Estimates for ideal, clean interfaces

compound; theory; remark; work of separation [J/m²]
MoGe2(001) (Pnma) on a ZrMo2(111) (Fd-3m) substrate; ML-r²SCAN+rVV10; -; 4.2
film of Pt(111) on Li-terminated LiAlO2(101) (γ-LiAlO2 type); ML-r²SCAN+rVV10; this method failed a lab check: a work of adhesion's change between two substrates; 0.8
Pmmn Cu3Al(001) on P63/mmc Sm(0001); ML-r²SCAN+rVV10; -; 2.8
R-3m PtCoO2(01-12) on I41/amd Sn(100); ML-r²SCAN+rVV10; -; 1.6